* Cu(BrO3)2 (P2_1, #4), 300 K: ML-DFT-r2SCAN median speed of heat-carrying phonons 1.84 km s⁻¹
* RbNdGeO4 (P1), at 300 K: ML-DFT-r2SCAN median speed of heat-carrying phonons 2.33 km s⁻¹
* Ca3Te2S (I4/mmm, #139), 300 K: ML-r2SCAN+rVV10 median speed of heat-carrying phonons 2.33 km s⁻¹
* ZnInSbSe (R3m, #160), 300 K: ML-r2SCAN+rVV10 median speed of heat-carrying phonons 1.86 km s⁻¹
* silver aluminum gallium telluride (AgAl2GaTe4) (I-42m, #121), 300 K: ML-r2SCAN+rVV10 median speed of heat-carrying phonons 1.60 km s⁻¹
* scandium aluminum gallium oxide (Sc3Al2GaO9) (P2_12_12_1, #19), 300 K: ML-DFT-r2SCAN median speed of heat-carrying phonons 4.63 km s⁻¹
* anti-PbCl2-type rubidium sulfide, 300 K: ML-r2SCAN+rVV10 median speed of heat-carrying phonons 1.45 km s⁻¹
* praseodymium titanium oxide (Pr2TiO5) (Pnma, #62), 300 K: ML-DFT-r2SCAN median speed of heat-carrying phonons 2.96 km s⁻¹